Surrogate-model predictions

Calculations on Ta(110) on a KBr(001) substrate with surrogate r2SCAN+rVV10 (remark: this method failed a lab check: a work of adhesion's change between two substrates) yield a separation work of 0.5 J m-2.

Calculations on a film of Fm-3m PtSn2(110) on Cmcm ScGe(010) with surrogate r2SCAN+rVV10 yield an ideal work of separation (W_sep) of 1.6 J m-2.

Calculations on a film of P4_2/mnm CoGa3(001) on Fm-3m NdSb(100) with surrogate r2SCAN+rVV10 yield an ideal work of separation (W_sep) of 1.9 J m-2.

Calculations on a film of Fm-3m ZrC(100) on Fm-3m ScSb(100) with surrogate r2SCAN+rVV10 yield an ideal work of separation (W_sep) of 1.1 J m-2.